Machine-learning estimates (not calculations).

Calculations on a film of YSe(100) on Ir4Si5(001), coincidence cell 4 with ML-r²SCAN+rVV10 (remark: this method failed a lab check) yield a work of separation of 1.98 J/m².

With ML-r²SCAN+rVV10, we obtain for a film of V5Si3(101) on Ni3Se2(10-11) (remark: this method failed a lab check) a work of separation of 2.81 J/m².

Calculations on a film of Zn(0001) on ScB12(100) with ML-r²SCAN+rVV10 (remark: this method failed a lab check) yield a work of separation of 1.98 J/m².

Calculations on a film of SnO2(100) on Mg2Ge(111) with ML-r²SCAN+rVV10 (remark: this method failed a lab check) yield a work of separation of 1.33 J/m².

Calculations on a film of CoSi2(110) on Mg2AsN3(100) (Cmc2_1) with ML-r²SCAN+rVV10 (remark: this method failed a lab check) yield a work of separation of 1.43 J/m².

Calculations on I4/mcm Ba3TiS5(001) on F-43m ErNiBi(110), fit 2 with ML-r²SCAN+rVV10 (remark: this method failed a lab check) yield a work of separation of 1.01 J/m².

With ML-r²SCAN+rVV10, we obtain for a film of CsGeI3(11-20) on PbS(100) (remark: this method failed a lab check) a work of separation of 0.20 J/m².

With ML-r²SCAN+rVV10, we obtain for a film of ScNi2(100) on TiSi2(010) (Fddd) (remark: this method failed a lab check) a work of separation of 3.81 J/m².

Calculations on a film of NbAs(001) on Zr5Si3(10-10), coincidence cell 3 with ML-r²SCAN+rVV10 (remark: this method failed a lab check) yield a work of separation of 4.21 J/m².

Calculations on Fm-3m K2SnCl6(110) on Pm-3m HoHg(100), fit 3 with ML-r²SCAN+rVV10 (remark: this method failed a lab check) yield a work of separation of 2.75 J/m².

With ML-r²SCAN+rVV10, we obtain for a film of BaAgSb(10-12) on Sr2B2O5(001) (remark: this method failed a lab check) a work of separation of 0.80 J/m².

Calculations on Fm-3m BaF2(110) on P63mc ZnS(10-10) [4H polytype] with ML-r²SCAN+rVV10 (remark: this method failed a lab check) yield a work of separation of 0.58 J/m².

Calculations on I-42m Cu2ZnGeSe4(101) on F-43m GaN(110) with ML-r²SCAN+rVV10 (remark: this method failed a lab check) yield a work of separation of 1.09 J/m².

Calculations on a film of Ni3Sn4(100) on ZnO(11-20) with ML-r²SCAN+rVV10 (remark: this method failed a lab check) yield a work of separation of 1.68 J/m².

Calculations on a film of Ag(111) on TeO3(01-12), coincidence cell 4 with ML-r²SCAN+rVV10 (remark: this method failed a lab check) yield a work of separation of 2.05 J/m².

Calculations on a film of cubic BN(110) on NiF2(100) with ML-r²SCAN+rVV10 (remark: this method failed a lab check) yield a work of separation of 1.55 J/m².

Calculations on a film of HgCdO2(11-1) on BiFeO3(11-20) with ML-r²SCAN+rVV10 (remark: this method failed a lab check) yield a work of separation of 1.14 J/m².

Calculations on a film of ScAlO3(100) on MgTe2O5(001) with ML-r²SCAN+rVV10 (remark: this method failed a lab check) yield a work of separation of 0.69 J/m².

With ML-r²SCAN+rVV10, we obtain for a film of Pd2B(010) on CaMg2Bi2(0001) (remark: this method failed a lab check) a work of separation of 1.73 J/m².

Calculations on a film of Nb3Ge(110) on NbIr(101) with ML-r²SCAN+rVV10 (remark: this method failed a lab check) yield a work of separation of 4.71 J/m².

Calculations on a film of K2Te(111) on Se(10-10) with ML-r²SCAN+rVV10 (remark: this method failed a lab check) yield a work of separation of 0.28 J/m².

With ML-r²SCAN+rVV10, we obtain for a film of Nb5Se4(110) on SrN2O6(110) (remark: this method failed a lab check) a work of separation of 0.57 J/m².

With ML-r²SCAN+rVV10, we obtain for a film of Ag(110) on SiC(110) (F-43m) (remark: this method failed a lab check) a work of separation of 1.83 J/m².

Calculations on a film of trigonal La2O3(0001) on BaPdS2(110) with ML-r²SCAN+rVV10 (remark: this method failed a lab check) yield a work of separation of 0.52 J/m².

With ML-r²SCAN+rVV10, we obtain for a film of Sc2O2S(0001) on InN(10-10) (remark: this method failed a lab check) a work of separation of 1.12 J/m².

With ML-r²SCAN+rVV10, we obtain for a film of NiTe2(0001) on ErAuSn(110) (remark: this method failed a lab check) a work of separation of 1.33 J/m².

Calculations on a film of Mo2C(111) on TaB2(10-11), coincidence cell 3 with ML-r²SCAN+rVV10 (remark: this method failed a lab check) yield a work of separation of 3.77 J/m².

With ML-r²SCAN+rVV10, we obtain for Im-3m Nb(111) on Fm-3m TiN(100) (remark: this method failed a lab check) a work of separation of 2.79 J/m².

With ML-r²SCAN+rVV10, we obtain for a film of TaSb2(001) on ZnGa2Se4(100) (remark: this method failed a lab check) a work of separation of 1.43 J/m².

Calculations on a film of β-W(100) on IrF3(0001), coincidence cell 2 with ML-r²SCAN+rVV10 (remark: this method failed a lab check) yield a work of separation of 4.57 J/m².

With ML-r²SCAN+rVV10, we obtain for a film of YVO4(100) on YF3(111) (remark: this method failed a lab check) a work of separation of 1.21 J/m².

With ML-r²SCAN+rVV10, we obtain for F-43m ZnS(110) on Fd-3m Ge(110), fit 3 (remark: this method failed a lab check) a work of separation of 1.38 J/m².